Output of a DFT surrogate for materials that may not exist (not calculations).

Calculations on SiPO₅H (C2/c) with ML-r²SCAN shifted to the HSE06 gap yield a refractive-index anisotropy at 589 nm of 0.0213. With ML-r²SCAN+rVV10 shifted to the HSE06 gap, we obtain for C16H20Cl2NiO10 (P-1) a refractive-index anisotropy at 589 nm of 0.31. Calculations on Ir₂Sr₃O₉ (R3̄c) with ML-r²SCAN shifted to the HSE06 gap yield a refractive-index anisotropy at 589 nm of 0.35. With ML-r²SCAN shifted to the HSE06 gap, we obtain for Fe₂MnBa₅Si₁₀N₁₅ (Pbcm) a refractive-index anisotropy at 589 nm of 0.167. With ML-r²SCAN shifted to the HSE06 gap, we obtain for Al₂GaGeAuS₆ (P4/nmm) a refractive-index anisotropy at 589 nm of 0.27. Calculations on MgAg₂S₂ (P2₁/c) with ML-r²SCAN shifted to the HSE06 gap yield a refractive-index anisotropy at 589 nm of 0.111. With ML-r²SCAN+rVV10 shifted to the HSE06 gap, we obtain for Y2SeS2 (R-3m) a refractive-index anisotropy at 589 nm of 0.097. With ML-r²SCAN shifted to the HSE06 gap, we obtain for Ca₂LiKS₃ (P4₂/mnm) a refractive-index anisotropy at 589 nm of 0.0135.